Estimated by a model fitted to DFT

ML-predicted r²SCAN+rVV10 run on P-43m Cu3VS4(100) with an I41/a CaZnF4(001) overlayer finished: W_sep = 0.7 J/m^2
ML-predicted r²SCAN+rVV10 run on Pm-3m YbHg(110) with a C2/c Cu6Sn5(100) overlayer finished: W_sep = 2 J/m^2